Predictions of a model fitted to DFT for real and hypothetical materials

Task: estimate the ML-r²SCAN result for KBa2Nb3O10 in P4/mmm.
Answer: Debye temperature 422 K

Q: What does ML-r²SCAN give for tetragonal IrCu4O2F7 in I4mm?
A: The Debye temperature is 284 K.

Task: estimate the ML-r²SCAN result for monoclinic ordered SrGa0.5In0.5 in P21/m.
Answer: Debye temperature 214 K

Task: estimate the ML-r²SCAN result for monoclinic In4Pt2BaCa in Cm.
Answer: Debye temperature 200 K

Task: estimate the ML-r²SCAN result for trigonal Pd10Cd3Al2ScCa7 in P3m1.
Answer: Debye temperature 243 K

Task: estimate the ML-r²SCAN result for Zn3CoSe4 in Pmc21.
Answer: Debye temperature 272 K

Q: What does ML-r²SCAN give for hexagonal Ga2PdInNb4 in P-6m2?
A: The Debye temperature is 321 K.

Task: estimate the ML-r²SCAN+rVV10 result for cubic ordered In0.25Al0.75Sb in P-43m.
Answer: Debye temperature 268 K

Task: estimate the ML-r²SCAN+rVV10 result for monoclinic C14O10Cl4Ce2N8 in P21/c.
Answer: Debye temperature 270 K

Task: estimate the ML-r²SCAN result for Ba2Ge7Si in P-4m2.
Answer: Debye temperature 260 K

Q: What does ML-r²SCAN give for La4SbPTe2 in P2/m?
A: The Debye temperature is 245 K.

Q: What does ML-r²SCAN+U give for trigonal SnAlPO6 in P312?
A: The Debye temperature is 833 K.